Within ML-r2SCAN, Na3GaV2O8 (space group P-3m1, no. 164) is found to have a CBM effective mass of 5.8 mₑ.
Within ML-r2SCAN+rVV10, TlWCl6 (space group Cm, no. 8) is found to have a CBM effective mass of 2.43 mₑ.
C14H8W2MoN12 (space group P-1, no. 2) was studied in ML-r2SCAN+rVV10, where its CBM effective mass equals 4.5 mₑ.
BiLiO2 (space group C2/m) was studied in ML-r2SCAN, where its CBM effective mass equals 0.45 mₑ.